Values estimated by a neural network for possibly hypothetical materials (not calculations).

Crystal  Symmetry  System  Functional  Remark  Result
Ba2MgSi2O7 (dibarium magnesium disilicate)  P21/c  -  ML-DFT (r2SCAN)  -  energy of formation -3.24 eV/atom
Mg2Ta3Zn12Zr  Pmn21  -  ML-DFT (r2SCAN)  -  plasma frequency 2.92 eV
GdPb2  P6222  (10-13) surface plane  ML-DFT (r2SCAN)  -  work function 3.64 eV
Al8O18Sc4  C2/m  -  ML-DFT (r2SCAN)  -  hole mass 4.9 m_e
amorphous Sr91Bi9 oxide  -  -  ML-r2SCAN+rVV10  a learned potential made the glass  formation energy -2.71 eV/atom
MgTi  Cmcm  (021) surface plane  ML-DFT (r2SCAN)  -  surface energy 1.28 J/m2
CsErO2  I-42d  (110) surface plane  ML-DFT (PBEsol)  -  surface energy 0.73 J/m2
junction between Y0.5Bi0.5Al0.5Lu0.5O3 and SrSnO3, strained to Ba0.5Pb0.5TiO3 (001)  -  -  an ML model of a dielectric-dependent hybrid + SOC  this method failed a lab check  electron barrier from the first layer into the second -1.37 eV
Li2AgNbS4  Pmn21  -  ML-DFT (r2SCAN)  -  electronic permittivity by r2SCAN 5.11
O5Sn3V  C2/m  -  ML-r2SCAN+U  -  estimated band gap 0.79 eV
bilayer NbSeS  -  -  ML-r2SCAN+rVV10  this method failed a lab check  work of separation 0.370 J/m²
GdB6 on CdS (000-1)  -  -  ML-r2SCAN with HSE06 band edges  this method failed a lab check; 4f levels left out  electron barrier 0.17 eV
Pd4SrZn8  P42/nmc  (103) surface plane  ML-DFT (r2SCAN)  -  work function 3.75 eV
Fm-3m KBr(100) on Pa-3 RuSe2(100)  -  -  ML-r2SCAN+rVV10 with HSE06 band edges  -  valence offset (film less substrate) -1.99 eV
Ba2VN3  Cmce  Ge on N's site  ML-r2SCAN with HSE06 band edges  further charges may be stable  transition level above valence band (+1/0) 0.89 eV
Ag  Cm  neutral Ag vacancy, Ag-rich  ML-DFT (r2SCAN)  -  defect formation energy 0.77 eV
junction between β-Al1.25In0.5Ga0.25O3 and β-Al0.5In0.25Ga1.25O3, strained to β-In0.25Ga1.75O3 (001)  -  -  an ML model of a dielectric-dependent hybrid + SOC  this method failed a lab check  hole barrier from the first layer into the second -0.24 eV
BeHg3S4  I-42m  -  ML-DFT (r2SCAN)  -  mean electron mass 0.116 m_e
Cs2O4SiZn  Cmc21  T = 300 K  ML-r2SCAN+U  -  isotopically pure lattice thermal conductivity 1.26 W/(m K)
P212121 BaSiO3(001) on C2/c Al2Ge2O7(11-1)  -  -  ML-r2SCAN+rVV10  this method failed a lab check  work of separation 1.08 J/m²
Au2PdRhZn2  P3m1  (11-20) surface plane  ML-RPBE  -  adsorption energy of H by RPBE -0.24 eV
NiMnSe  F-43m  -  ML-DFT (r2SCAN)  -  bulk modulus 108 GPa
silicon germanium lanthanum oxynitride glass (Si0.43Ge0.4La0.17O1.187N0.485)  -  -  ML-r2SCAN+rVV10  a learned potential made the glass  Young's modulus 92 GPa
TiW (100) (Fd-3m) [bcc (100)]/Fe2O3 (10-11) (R-3c) interface  -  -  ML-r2SCAN+rVV10  this method failed a lab check  work of separation 3.89 J/m²